Machine-learning estimates, not calculations

| formula | functional | remark | work per unit area to separate the interface into two free surfaces [J m-2] |
|---|---|---|---|
| P-421m BaSe3(100) on I41/amd YVO4(100) | surrogate r²SCAN+rVV10 | - | 0.39 |
| Rh(110) on top of NdB3O6(10-1) | surrogate r²SCAN+rVV10 | this method failed a lab check: work of separation | 1.16 |
| P-6m2 WN(0001) on I4/mmm In(101) | surrogate r²SCAN+rVV10 | - | 3.05 |
| hexagonal NbN(10-10) on top of HoRh(111) | surrogate r²SCAN+rVV10 | - | 2.75 |
| F-43m ZnS(110) on P-3m1 BaMg2As2(0001) | surrogate r²SCAN+rVV10 | - | 0.8 |
| MnIr(110) on top of Li(100) | surrogate r²SCAN+rVV10 | - | 2.6 |
| MnAl(201) on top of Pt3Ge2(101) | surrogate r²SCAN+rVV10 | - | 3.11 |
| Pd2Ge(11-21) on top of Mo(110) | surrogate r²SCAN+rVV10 | - | 3.85 |
| Ba3P2O8(0001) on top of ilmenite-type CaSnO3(0001) | surrogate r²SCAN+rVV10 | - | 1.58 |
| TiSe(10-10) on top of hexagonal Co(10-11) | surrogate r²SCAN+rVV10 | - | 2.83 |
| ScAl3(110) on top of CuGaSe2(110) | surrogate r²SCAN+rVV10 | this method failed a lab check: work of separation | 1.74 |
| Pnma IrGe(011) on I41md NbAs(001) | surrogate r²SCAN+rVV10 | - | 4.1 |
| Lu(0001) on top of Mo3Ge(111) | surrogate r²SCAN+rVV10 | - | 3.97 |
| Im-3m Mo(110) on Fm-3m SnF3(110) | surrogate r²SCAN+rVV10 | this method failed a lab check: work of separation | 1.64 |
| Cr2AlC(0001) on top of K2SnCl6(100) | surrogate r²SCAN+rVV10 | this method failed a lab check: work of separation | 0.62 |
| ZrC(100) on top of MgCO3(10-14) | surrogate r²SCAN+rVV10 | this method failed a lab check: work of separation | 0.53 |
| P-6m2 TaN(10-10) on Immm Li2PdO2(011) | surrogate r²SCAN+rVV10 | this method failed a lab check: work of separation | 0.78 |
| SnO(001) on top of NdOCl(001) | surrogate r²SCAN+rVV10 | - | 0.18 |
| ZrC(100) on top of SnO2(100) | surrogate r²SCAN+rVV10 | this method failed a lab check: work of separation | 1.52 |
| IrGe4(10-10) on top of MoSi2(110) | surrogate r²SCAN+rVV10 | - | 2.65 |
| HfRu(110) on top of tetragonal GeO2(100) | surrogate r²SCAN+rVV10 | this method failed a lab check: work of separation | 2.53 |
| NdAlO3(11-20) on top of Lu2O3(110) | surrogate r²SCAN+rVV10 | - | 1.71 |
| ThGe(100) on top of Ir3Ge7(100) | surrogate r²SCAN+rVV10 | - | 2.03 |
| PtSn2(110) on top of ZrSiO4(100) | surrogate r²SCAN+rVV10 | this method failed a lab check: work of separation | 0.43 |
| Ti8Se3(20-1) on top of PtSn(10-10) | surrogate r²SCAN+rVV10 | - | 3.4 |
| LaCu2(0001) on top of V6C5(0001) | surrogate r²SCAN+rVV10 | - | 3.68 |
| AgLaOS(001) on top of hexagonal CuAlO2(10-10) | surrogate r²SCAN+rVV10 | - | 0.73 |
| Pmmn RuB2(001) on 4H SiC(11-20) | surrogate r²SCAN+rVV10 | this method failed a lab check: work of separation | 2.99 |
| Pm-3m LaPb3(110) on R-3m Sr2NI(0001) | surrogate r²SCAN+rVV10 | this method failed a lab check: work of separation | 0.52 |
| I41/amd MoB(001) on Cmcm Nb2B3(111) | surrogate r²SCAN+rVV10 | - | 4.1 |
| Rb2S(110) on top of AgCl(100) | surrogate r²SCAN+rVV10 | - | 0.77 |
| F-43m LiZnP(110) on P-3m1 Cs2PtC2(10-10) | surrogate r²SCAN+rVV10 | - | 0.32 |